Crystal	Space group	Functional	Result
SrGeO2	P1	ML-DFT (r2SCAN)	electronic dielectric permittivity εel (r2SCAN meta-GGA) 4.45
CsMn4Br9	I4_1/a	ML-r²SCAN+U+rVV10 and HSE06	high-frequency relative permittivity 3.45